Estimated by a model fitted to DFT

diamond-cubic Ge (Fd-3m), As on Ge's site next to interstitial vanadium (V, which isn't a vacancy) by ML-estimated hybrid DFT (HSE06) (remark: shallow levels aren't counted) → (2+/1+) level relative to the valence band maximum 0.3 eV
beta-silicon carbide, V_{Si}–Sb_{C} complex by surrogate hybrid DFT (HSE06) (remark: shallow levels aren't counted) → (0/1-) level relative to the valence band maximum 1.85 eV
beta-silicon nitride, Zn_{Si}–Nb_{Si} complex by estimated hybrid DFT (HSE06) → pairing energy (isolated defects minus complex) for neutral pair from neutral constituents 3.47 eV
Si (silicon), Cl_{i}–Zn_{Si} complex by surrogate hybrid DFT (HSE06) → pairing energy (isolated defects minus complex) for Zn_{Si}^{1-} + Cl_{i}^{1+} → (Zn_{Si}-Cl_{i})^{0} 1.36 eV
tetragonal STO (I4/mcm, no. 140), Cu_{i}–Te_{O} complex by ML-hybrid DFT (HSE06) → pairing energy (isolated defects minus complex) for Te_{O}^{4+} + Cu_{i}^{2+} → (Te_{O}-Cu_{i})^{6+} -0.19 eV
hexagonal La2O3 (P-3m1), C on La's site next to interstitial Li by surrogate hybrid DFT (HSE06) → pairing energy (isolated defects minus complex) for C_{La}^{3+} + Li_{i}^{1+} → (C_{La}-Li_{i})^{4+} 0.41 eV
anatase (titanium dioxide), W_{Ti}–Re_{Ti} complex by surrogate hybrid DFT (HSE06) (remark: shallow levels aren't counted) → (1+/0) level relative to the valence band maximum 3.61 eV
rutile tin dioxide, migration of the Br_{O}–V_{O} pair, triply positive by estimated hybrid DFT (HSE06) → migration barrier 2.23 eV
HfSiO4 (hafnium silicate) (I4_1/amd, no. 141), W_{Hf}–Ga_{O} complex by estimated hybrid DFT (HSE06) (remark: shallow levels aren't counted) → (3+/2+) level relative to the valence band maximum 2.17 eV
cubic Y2O3 (Ia-3), Hf on Y's site next to interstitial Mn by surrogate hybrid DFT (HSE06) (remark: shallow levels aren't counted) → (3+/2+) level relative to the valence band maximum 2.35 eV
rutile germania, diffusion of interstitial Sb, triply positive by estimated hybrid DFT (HSE06) → migration barrier 1.92 eV
tungstenite (tungsten disulfide) (P6_3/mmc, no. 194), Fe_{i}–Fe_{i} complex by ML-estimated hybrid DFT (HSE06) (remark: shallow levels aren't counted) → (2+/1+) level relative to the valence band maximum 0.83 eV
fluorite-type cobalt disilicide, migration of the As_{Co}–V_{Co} pair by ML-predicted DFT (r2SCAN) → migration barrier 2.79 eV
θ-aluminum oxide, migration of the Li_{Al}–V_{Al} pair, net charge -5 by ML-estimated DFT (r2SCAN) → migration barrier 2.26 eV
HfZrO4 (Pc), S on O's site next to Sc on Hf's site, an ordered alloy by ML-estimated hybrid DFT (HSE06) → pairing energy (isolated defects minus complex) for S_{O}^{2+} + Sc_{Hf}^{1-} → (S_{O}-Sc_{Hf})^{1+} 0.8 eV
GaN (gallium nitride), N_{i}–Li_{Ga} complex by surrogate hybrid DFT (HSE06) (remark: shallow levels aren't counted) → (1+/0) level relative to the valence band maximum 1.39 eV